single-layer GeS on an Ir(100) electrode
functional: ML-r²SCAN+rVV10
work per unit area to rigidly separate the interface: 3.47 J/m2

monolayer GaSe on Y(10-10)
functional: ML-r²SCAN+rVV10
work per unit area to rigidly separate the interface: 5.49 J/m2

single-layer MoTe2 on a Ni(111) electrode
functional: ML-r²SCAN+rVV10
work per unit area to rigidly separate the interface: 1.37 J/m2

single-layer PdSe2 on an Ir(111) electrode
functional: ML-r²SCAN+rVV10
work per unit area to rigidly separate the interface: 2.70 J/m2

single-layer ZrSe3 on an Al(110) electrode
functional: ML-r²SCAN+rVV10
work per unit area to rigidly separate the interface: 1.30 J/m2

single-layer WSSe (S side down) on a Cu(110) electrode
functional: ML-r²SCAN+rVV10
work per unit area to rigidly separate the interface: 1.00 J/m2

single-layer InSe on an Ir(100) electrode
functional: ML-r²SCAN+rVV10
work per unit area to rigidly separate the interface: 2.04 J/m2

single-layer GaTe on a ZrC(100) electrode
functional: ML-r²SCAN+rVV10
work per unit area to rigidly separate the interface: 0.44 J/m2

single-layer WSSe (S side down) on a Zn(10-10) electrode
functional: ML-r²SCAN+rVV10
work per unit area to rigidly separate the interface: 0.42 J/m2

single-layer PdSe2 on a Td-WTe2 electrode
functional: ML-r²SCAN+rVV10
work per unit area to rigidly separate the interface: 0.28 J/m2

single-layer ZrS3 on a Pb(100) electrode
functional: ML-r²SCAN+rVV10
work per unit area to rigidly separate the interface: 0.36 J/m2

single-layer HfSe2 on a HfTe2 electrode
functional: ML-r²SCAN+rVV10
work per unit area to rigidly separate the interface: 0.23 J/m2

monolayer MoSSe (Se side down) on PtTe
functional: ML-r²SCAN+rVV10
work per unit area to rigidly separate the interface: 0.34 J/m2

single-layer PtS2 on a Pt3Sn(111) electrode
functional: ML-r²SCAN+rVV10
work per unit area to rigidly separate the interface: 1.21 J/m2

single-layer BiOBr on a 1T-TaSe2 electrode
functional: ML-r²SCAN+rVV10
work per unit area to rigidly separate the interface: 0.23 J/m2

single-layer GaTe on a Pb(111) electrode
functional: ML-r²SCAN+rVV10
work per unit area to rigidly separate the interface: 0.33 J/m2